Q: What does ML-RPBE give for the (3 1 1) face of cubic strontium mononitride (SrN) [Fm-3m]?
A: The ΔE_ads(OH) at the RPBE level is -1.37 eV.

Task: estimate the ML-DFT (r2SCAN) result for the (1 1 0) face of tetragonal mercury telluride (HgTe) [P42/mnm].
Answer: ΔE_H* (r2SCAN) 0.96 eV

Task: estimate the ML model of the study of adsorption in HSE06+D4 (starting from r²SCAN's structures) result for the (4 2 -1) face of monoclinic CoCr3Hf2 [C2/m].
Answer: adsorption energy ΔE_H calculated with HSE06+D4 -1.22 eV

Task: estimate the ML-RPBE result for the (1 1 -3) face of monoclinic Ca2Cl6NbTi [P21/c].
Answer: ΔE_Cl (RPBE) -1.70 eV

Task: estimate the ML-DFT (r2SCAN) result for the (1 0 0) face of monoclinic Ge3MoP5 [P21].
Answer: ΔE_O* (r2SCAN) 0.18 eV

Q: What does an ML model of the study of adsorption in HSE06+D4 (starting from r²SCAN+rVV10's structures) give for the (0001) face of hexagonal As4Ga3Mo6 [P-6m2]?
A: The adsorption energy ΔE_S calculated with HSE06+D4 is -1.32 eV.

Q: What does ML-RPBE give for the (10-17) face of rhombohedral Al4Na2Sr [R-3m]?
A: The ΔE_H (RPBE) is -0.27 eV.

Q: What does an ML model of the study of adsorption in HSE06 (starting from r²SCAN+rVV10's structures) give for the (2 1 1) face of tetragonal AuCs2CuSe8Sm4 [I4]?
A: The ΔE_ads(CO) at the HSE06 level is -0.67 eV.

Task: estimate the ML-DFT (r2SCAN) result for the (20-1) surface of RbKCO3 [C2/c].
Answer: ΔE_S* (r2SCAN) 0.45 eV

Task: estimate the ML-RPBE result for the (11-20) face of rhombohedral Se2Si2ThY3 [R3m].
Answer: ΔE_H (RPBE) -0.43 eV

Q: What does ML-RPBE give for the (1 1 2) face of tetragonal CCaN6OThY6 [P4/mmm]?
A: The ΔE_O (RPBE) is -1.14 eV.

Q: What does an ML model of the study of adsorption in HSE06 (starting from r²SCAN's structures) give for the (111) surface of TaFe [Cmmm]?
A: The ΔE_ads(CO) at the HSE06 level is -2.47 eV.

Q: What does an ML model of the study of adsorption in HSE06+D4 (starting from r²SCAN's structures) give for the (1 0 0) face of orthorhombic PbTb5Te4 [Amm2]?
A: The adsorption energy ΔE_S calculated with HSE06+D4 is -2.19 eV.

Task: estimate the ML model of the study of adsorption in HSE06+D4 (starting from r²SCAN's structures) result for the (10-14) surface of InCrS4Cl [R-3m].
Answer: energy of adsorption of H2O from the D4-corrected HSE06 hybrid functional -0.73 eV

Q: What does ML-RPBE give for the (1 0 9) face of tetragonal F4Fe5 [I4/mmm]?
A: The ΔE_H (RPBE) is -0.19 eV.

Q: What does ML-RPBE give for the (1 1 2) face of triclinic Al2Ge3N6P2Zn3 [P-1]?
A: The ΔE_N (RPBE) is 0.80 eV.

Q: What does ML-DFT (r2SCAN) give for the (0001) surface of YFe2OsB2 [R-3m]?
A: The ΔE_ads(OH) at the r²SCAN level is -2.16 eV.

Task: estimate the ML model of the study of adsorption in HSE06+D4 (starting from r²SCAN+rVV10's structures) result for the (0 0 1) face of orthorhombic Ga3ZnZr3 [Cmcm].
Answer: energy of adsorption of CO from the D4-corrected HSE06 hybrid functional -2.43 eV

Q: What does an ML model of the study of adsorption in HSE06 (starting from r²SCAN's structures) give for the (2 0 1) face of monoclinic Al2GeIn3Mo3 [C2]?
A: The E_ads(O) from HSE06 is -0.93 eV.

Task: estimate the ML model of the study of adsorption in HSE06+D4 (starting from r²SCAN's structures) result for the (0 0 1) face of tetragonal C2MnNiY [I-4m2].
Answer: adsorption energy ΔE_N calculated with HSE06+D4 -1.21 eV

Task: estimate the ML-RPBE result for the (1 0 0) face of cubic LiO4Rh3 [Pm-3m].
Answer: ΔE_Cl (RPBE) -0.89 eV

Q: What does an ML model of the study of adsorption in HSE06 (starting from r²SCAN's structures) give for the (1 0 0) face of tetragonal AgAu4C4 [P42/n]?
A: The E_ads(H) from HSE06 is 0.00 eV.

Q: What does an ML model of the study of adsorption in HSE06+D4 (starting from r²SCAN+rVV10's structures) give for the (1 1 0) face of tetragonal LaP2Ru4 [P42/mnm]?
A: The energy of adsorption of CO from the D4-corrected HSE06 hybrid functional is -2.47 eV.

Task: estimate the ML-DFT (r2SCAN) result for the (0001) surface of InZr2SiS2 [P-3m1].
Answer: ΔE_ads(H2O) at the r²SCAN level -0.40 eV

Q: What does ML-DFT (r2SCAN) give for the (0001) face of hexagonal AlPtZr2 [P63/mmc]?
A: The ΔE_S* (r2SCAN) is -3.70 eV.

Q: What does ML-RPBE give for the (11-20) surface of Li2Nb3O6 [P63/mcm]?
A: The ΔE_O (RPBE) is -1.40 eV.

Q: What does ML-DFT (r2SCAN) give for the (1 1 0) face of tetragonal Ga2MnZr [I4mm]?
A: The ΔE_N* (r2SCAN) is -1.26 eV.

Task: estimate the ML-DFT (r2SCAN) result for the (023) surface of ZrCr2O4 [Cmcm].
Answer: ΔE_ads(CO) at the r²SCAN level -1.37 eV

Task: estimate the ML-DFT (r2SCAN) result for the (0 0 1) face of monoclinic Al3Ir2Sr2 [C2/m].
Answer: ΔE_F* (r2SCAN) -2.76 eV

Q: What does ML-RPBE give for the (0001) face of trigonal Cu3In2Pd [P-3m1]?
A: The ΔE_O (RPBE) is 1.07 eV.

Task: estimate the ML model of the study of adsorption in HSE06+D4 (starting from r²SCAN+rVV10's structures) result for the (14-50) face of rhombohedral Ga3Pd4 [R-3].
Answer: adsorption energy ΔE_O calculated with HSE06+D4 0.69 eV

Task: estimate the ML-DFT (r2SCAN) result for the (001) surface of BeZnP4 [P43].
Answer: ΔE_ads(COOH) at the r²SCAN level -0.63 eV